Estimates, from a fitted model

Columns: ML-estimated energy gap [eV]; ML-estimated high-frequency relative permittivity
Mg₀.₉₇₀₂Sn₀.₀₀₉₈Fe₂.₀₁O₄, 1.96 4.56
CuH2N4O12, 3.33 2.61
Ba₈Sc₁₀B₁₂O₄₁, 4.99 3.36
TbBaB₅O₁₀, 5.71 2.87
Si0.22Sn0.78, 0.37 20.0
NdZnAsTe, 0.88 12.0
Cs₂Au(IO₃)₅, 2.61 3.75
CaAlGaSe2S2 (P1), 3.50 5.3
Rb₀.₀₂Cs₀.₉₈PbBr₃, 2.41 4.10
Na₂TeMo₃O₁₂, 3.20 4.24
La0.14Sc0.34Al1.064Ga0.456O3, 6.06 3.47
TbPO₃, 5.48 3.49
Mg₀.₅Cu₀.₅Cl₂, 2.68 3.13
Rb₀.₇K₀.₃B₃P₂S₁₀ (I4₁/a), 3.45 4.28
K₃Nd₃As₄S₁₆, 2.37 5.2
Pb₀.₇₁Ag₀.₂₉Se, 0.32 17.3
Mn₂S₂Se₇O₇, 2.80 4.66
K₂AgBi₀.₀₇Sb₀.₉₃I₆, 1.81 5.6
AgScZr₀.₁₅Hf₀.₈₅S₄, 1.68 7.1
BaMnIn₂S₅, 1.98 6.0
Sn0.96Pt0.04Te, 0.22 43.9
SrCe₂ZnSe₅ (I4/mcm), 1.94 6.8
Ni(PO₃)₂, 5.00 2.72
K₂GeH₆, 3.06 3.31